ML-r2SCAN+rVV10 with HSE06 band edges gives phosphorene monolayer in contact with Al(111) (remark: this method failed a lab check) an n-type Schottky barrier of 0.41 eV.
ML-r2SCAN+rVV10 with HSE06 band edges predicts that monolayer MoTe2 on HfTe2 (remark: this method failed a lab check) has an n-type Schottky barrier of 1.10 eV.
ML-r2SCAN+rVV10 with HSE06 band edges predicts that ZrNCl monolayer in contact with Cd(10-10) (remark: this method failed a lab check) has an n-type Schottky barrier of 0.16 eV.
ML-r2SCAN+rVV10 with HSE06 band edges gives ZrS3 monolayer in contact with Y(0001) (remark: this method failed a lab check) an n-type Schottky barrier of -0.05 eV.
ML-r2SCAN+rVV10 with HSE06 band edges gives α-In2Se3 monolayer (octahedral In down) in contact with Ti(11-20) (remark: this method failed a lab check) an n-type Schottky barrier of 0.04 eV.
ML-r2SCAN+rVV10 with HSE06 band edges predicts that monolayer WSi2N4 on Sb(01-12) (remark: this method failed a lab check) has an n-type Schottky barrier of 1.11 eV.
ML-r2SCAN+rVV10 with HSE06 band edges predicts that MoSe2 monolayer in contact with NbN(100) (remark: this method failed a lab check) has an n-type Schottky barrier of 0.33 eV.
ML-r2SCAN+rVV10 with HSE06 band edges predicts that MoSSe monolayer (Se side down) in contact with Nb2CS2 (remark: this method failed a lab check) has an n-type Schottky barrier of 1.73 eV.
ML-r2SCAN+rVV10 with HSE06 band edges gives ZrS2 monolayer in contact with PdBi2 (remark: this method failed a lab check) an n-type Schottky barrier of 0.28 eV.
ML-r2SCAN+rVV10 with HSE06 band edges predicts that PtTe2 monolayer in contact with As(0001) (remark: this method failed a lab check) has an n-type Schottky barrier of 0.44 eV.
ML-r2SCAN+rVV10 with HSE06 band edges gives BiOBr monolayer in contact with graphite (remark: this method failed a lab check) an n-type Schottky barrier of -0.17 eV.
ML-r2SCAN+rVV10 with HSE06 band edges predicts that monolayer MoSi2N4 on NbS2 (remark: this method failed a lab check) has an n-type Schottky barrier of 2.00 eV.
ML-r2SCAN+rVV10 with HSE06 band edges predicts that Bi2Se3 monolayer in contact with Mg(0001) (remark: this method failed a lab check) has an n-type Schottky barrier of -0.87 eV.
ML-r2SCAN+rVV10 with HSE06 band edges gives ZrS3 monolayer in contact with Rh(100) (remark: this method failed a lab check) an n-type Schottky barrier of 0.31 eV.
ML-r2SCAN+rVV10 with HSE06 band edges predicts that antimonene monolayer in contact with NiSi2(111) (remark: this method failed a lab check) has an n-type Schottky barrier of 0.89 eV.
ML-r2SCAN+rVV10 with HSE06 band edges predicts that PtTe2 monolayer in contact with Rh(111) (remark: this method failed a lab check) has an n-type Schottky barrier of 1.06 eV.